Rough figures, taken from calculations and perturbed at random.

Property: migration barrier in all three dimensions; system: Zr interstitial migration in BN (F4̄3m, no. 216, zinc-blende, +2 charge state); approximate HSE value: about 3.83 eV.
Note that the approximate HSE migration barrier in all three dimensions for Zr interstitial migration in ZnSe (+2 charge state, unpaired electrons: 2) (remark: The search reached its limit of time before it had tried every likely hop, so a lower path is likelier than usual; If the spin changes on the way, to 0 unpaired electrons, the barrier in r2SCAN could be as low as 0.74 eV; If the spin changes on the way, to 0 unpaired electrons, the barrier in HSE06 could be as low as 0.90 eV) is about 1.54 eV.
For Al-vacancy-assisted migration of Al-site Ca in AlAs (-4 charge state) (remark: The guest and the vacancy have formal charges of one sign, so they may repel, and be kept together only by the definition; In r2SCAN a form with the empty site further from the guest, or the host further rearranged, lies up to 0.1 eV below the lowest compact form; The r2SCAN search in 216 sites also met a path whose top is at only about 1.5 eV), approximate HSE gives the migration barrier in all three dimensions as about 2.16 eV.
The predicted migration barrier in all three dimensions for vanadium interstitial migration in Si (neutral, unpaired electrons: 1) (remark: If the spin changes on the way, to 5 unpaired electrons, the barrier in r2SCAN could be as low as 1.18 eV; In HSE06 the form with 5 unpaired electrons is 0.09 eV lower, and its own barrier is 1.00 eV; If the spin changes on the way, to 3 unpaired electrons, the barrier in r2SCAN could be as low as 1.38 eV; If the spin changes on the way, to 3 unpaired electrons, the barrier in HSE06 could be as low as 1.12 eV), using approximate r²SCAN, is 1.39 eV.
The approximate r²SCAN prediction for the migration barrier in all three dimensions of Ru migration by the vacancy mechanism in Co (P63/mmc, hcp, on Co's site, paired with a vacancy of Co) is about 0.79 eV.
With approximate r²SCAN, the migration barrier along [0 0 1] for F interstitial migration in Ru is 0.58 eV.
Method: approximate r²SCAN; property: migration energy in the (0 0 1) plane; structure: Mo interstitial migration in GaN (+3 charge state, unpaired electrons: 3) (remark: If the spin changes on the way, to 1 unpaired electrons, the barrier in r2SCAN could be as low as 1.70 eV; If the spin changes on the way, to 1 unpaired electrons, the barrier in HSE06 could be as low as 1.93 eV); value: 2.46 eV.
The approximate r²SCAN result for the migration energy in the (0 0 1) plane of O migration by the vacancy mechanism in SiC (P63mc, 4H, on Si's site, paired with a vacancy of Si, charge 0, unpaired electrons: 2) (remark: In r2SCAN the search met a form with two or more host atoms on other elements' sites, 5.6 eV under the path's top; The r2SCAN search in 96 sites also met a path whose top is at only about 6.6 eV; If the spin changes on the way, to 0 unpaired electrons, the barrier in r2SCAN could be as low as 5.44 eV; If the spin changes on the way, to 0 unpaired electrons, the barrier in HSE06 could be as low as 5.82 eV, or lower if opposite spins part; In r2SCAN, in the smaller cell, this record's own spin lies at only 6.23 eV at the highest saddle of the path with 0 unpaired electrons) is 7.71 eV.
We report the approximate r²SCAN migration barrier along [0 0 1] for Au interstitial migration in SiO₂ (P3₂21, no. 154, α-quartz, +1 charge state) as about 1.1 eV.
Modelling N migration by the interstitial mechanism in CdTe (F-43m, zinc-blende, charge +1, unpaired electrons: 2) with approximate HSE, one finds that the migration barrier in all three dimensions is about 1.01 eV.
System: O-vacancy-assisted migration of O-site S in Ga₂O₃ (C2/m, no. 12, β-phase, +2 charge state); functional: approximate HSE; migration barrier along [0 1 0]: 1.9 eV.
System: Sn interstitial migration in LaAlO₃ (R3̄c, no. 167, rhombohedral, +4 charge state) (remark: In r2SCAN a form with the displaced host atom further from the guest, or the host further rearranged, lies up to 0.5 eV below the lowest compact form); functional: approximate r²SCAN; migration barrier in all three dimensions: 2.9 eV.
Using approximate HSE, we find that the migration barrier in all three dimensions for W interstitial migration in ordered Si₀.₅Ge₀.₅ (F4̄3m, no. 216, ordered zinc-blende, neutral) (remark: At the highest saddle the closed shell isn't the lowest electronic state; If the spin changes on the way, to 2 unpaired electrons, the barrier in r2SCAN could be as low as 2.16 eV; If the spin changes on the way, to 2 unpaired electrons, the barrier in HSE06 could be as low as 2.18 eV; If the spin changes on the way, to 4 unpaired electrons, the barrier in r2SCAN in the smaller cell could be as low as 2.20 eV) is 2.87 eV.
Method: approximate r²SCAN; property: energy barrier for migration in at least the [0 0 1] direction; structure: As migration by the interstitial mechanism in GeO2 (P3121, α-quartz, charge -1); value: 1.04 eV.
The short answer is that the approximate HSE migration barrier in all three dimensions for In-vacancy-assisted migration of In-site Ti in In₂O₃ (Ia3̄, no. 206, bixbyite, -2 charge state) (remark: The lowest form's or the saddle's largest moves, in the smaller cell and then in HSE06, add up to over 0.8 Å, so HSE06's value is less sure) is about 3.30 eV.
With approximate r²SCAN, the migration barrier in all three dimensions for C interstitial migration in LiTaO₃ (R3c, no. 161, rhombohedral, +4 charge state) (remark: In r2SCAN a form with the displaced host atom further from the guest, or the host further rearranged, lies up to 0.2 eV below the lowest compact form) is 1.95 eV.
Property: migration barrier along [0 1 0]; system: Al-vacancy-assisted migration of Al-site Mg in Al₂O₃ (C2/m, no. 12, θ-phase, -4 charge state); approximate r²SCAN value: about 2.52 eV.
Approximate HSE predicts the migration energy in the (0 0 1) plane for Cu interstitial migration in ordered In₀.₅Ga₀.₅As (P4̄m2, no. 115, ordered zinc-blende, +1 charge state) (remark: The lowest form's or the saddle's largest moves, in the smaller cell and then in HSE06, add up to over 0.8 Å, so HSE06's value is less sure) to be 0.10 eV.
